| crystal | space group | case | method | remark | result |
|---|---|---|---|---|---|
| Nb5B12 | R-3m | (10-17) surface | ML-DFT (r2SCAN) | - | work function Φ 4.46 eV |
| crystalline NbRh on top of a-HfO2 | - | - | ML-DFT (r2SCAN) | a learned potential made the glass | rigid work of separation 3.30 J/m^2 |
| Ni2In on 3C-SiC(110) | - | - | ML-DFT (r2SCAN) | - | interface energy per unit area 1.36 J/m^2 |
| Cu2Al2Te3Se | C2 | Cu on Al's site, in the growth that favours it most | ML-r2SCAN+rVV10 with HSE06 band edges | further charges may be stable | ΔHf (EF = E_VBM + Eg/2) 0.04 eV |
| LaBeB3O7 | Pc | (010) surface, from the bulk band edges | ML-hybrid DFT (HSE06) | - | ionisation energy 8.11 eV |
| BeBa2Sb2 | Ibam, orthorhombic | - | ML-r2SCAN and r2SCAN+rVV10 | - | high-frequency dielectric constant 9.9 |
| 1L antimonene/TiSe2 | - | - | ML-r2SCAN+rVV10 | - | unrelaxed W_sep 0.26 J/m^2 |
| Dy6Mn13In6Co2Ge6 | Cmmm | - | ML-DFT (r2SCAN) | - | intrinsic resistivity at 300 K 128 micro-ohm cm |
| Fe2Ba3O5 | Immm, orthorhombic | (112) facet | ML-DFT (r2SCAN) | - | γ_surf 0.75 J/m^2 |
| Al20.5Y15.7Si3.1O60.6 glass | - | - | ML-DFT (r2SCAN) | a learned potential made the glass | per-atom formation energy -3.39 eV/atom |
| NbAlO4 | C2/m, monoclinic | temperature: 300 | ML-DFT (r2SCAN) | - | isotope-pure κph at room temperature, averaged over directions (BTE, r2SCAN) 16.7 W/mK |
| Mn3Ge9Te3CO20 | P4/nmm, tetragonal | - | ML-DFT (r2SCAN) | - | effective mass of electrons 0.98 m0 |
| SnHf7O15 | P2_1, monoclinic | (101) facet | ML-DFT (r2SCAN) | - | ionisation energy 5.75 eV |
| Pm-3m CoAl(110) on P212121 BaGeO3(001) | - | - | ML-r2SCAN+rVV10 with HSE06 band edges | this method failed a lab check | n-type Schottky barrier height 0.83 eV |
| Hf3NiS6 | P31m, trigonal | substitutional Al impurity at the Hf site | an ML model of the study of a defect (r2SCAN, against HSE06's band edges) | further charges may be stable | defect formation enthalpy at mid-gap EF under the growth conditions most favourable to the defect 0.81 eV |
| aluminum-arsenic-tellurium glass (56 at.% Al, 18 at.% As and 26 at.% Te) | - | - | ML-r2SCAN+rVV10 | a learned potential made the glass | energy of formation ΔEf -0.33 eV/atom |
| NiAs2 on AlN(0001) | - | - | ML-r2SCAN with HSE06 band edges | this method failed a lab check | n-type Schottky barrier height 2.16 eV |
| VCr | Cmmm | (110) surface | ML-DFT (r2SCAN) | - | γ_surf 2.66 J/m^2 |
| Pt6Co3FeTiHf | C2/m, monoclinic | (100) facet | ML-DFT (r2SCAN) | - | γ_surf 2.15 J/m^2 |
| GdPO5H2 | P2_1, monoclinic | (100) facet, from the bulk band edges | ML-r2SCAN+rVV10 | - | ionisation energy 7.32 eV |
| VLiO3 | Cmcm, orthorhombic | (110) facet, from the bulk band edges | ML-r2SCAN+U | - | ionisation energy 8.48 eV |
| K3NaMg2Si2O8 | C2 | - | ML-r2SCAN+rVV10 | - | predicted bandgap energy 4.61 eV |
| SnZn2S4 | Pnma, orthorhombic | - | ML-hybrid DFT (HSE06) | - | high-frequency dielectric constant 5.27 |
| amorphous Si76La24 oxynitride with 62% N | - | - | ML-r2SCAN+rVV10 | a learned potential made the glass | energy of formation ΔEf -1.97 eV/atom |
| amorphous Hf56Nb26Y18 oxide | - | - | ML-r2SCAN with HSE06's shift | a learned potential made the glass; this method failed a lab check | predicted Tauc band gap 4.44 eV |
| Cd4ZnSe5 | I-4m2 | - | ML-r2SCAN+rVV10 | - | effective mass of electrons 0.106 m0 |
| LaAlxSc1−xO3 (x = 0.25)/YLuO3 heterojunction, pseudomorphic on Ba0.5Sr0.5HfO3(001) | - | - | an ML model of a dielectric-dependent hybrid + SOC | this method failed a lab check | conduction-band edge of YLuO3 above that of LaAl0.25Sc0.75O3 0.36 eV |
| Ir(111) on BaO-terminated BaZrO3(001) | - | - | ML-r2SCAN+rVV10 with HSE06 band edges | - | n-type Schottky barrier height 2.52 eV |
| Bi2FeSe8 | Cm | interstitial Fe, in the growth that favours it most | ML-r2SCAN with HSE06 band edges | further charges may be stable | ΔHf (EF = E_VBM + Eg/2) 0.98 eV |
| B4COCl6 | Pnma, orthorhombic | - | ML-hybrid DFT (HSE06) | - | predicted bandgap energy 5.26 eV |
| Ta3Cr on top of a-Al2O3 | - | - | ML-DFT (r2SCAN) | a learned potential made the glass | rigid work of separation 2.93 J/m^2 |
| silicon-arsenic-selenium glass (6 at.% Si, 50 at.% As and 44 at.% Se) | - | - | ML-r2SCAN+D3 | a learned potential made the glass | per-atom formation energy -0.04 eV/atom |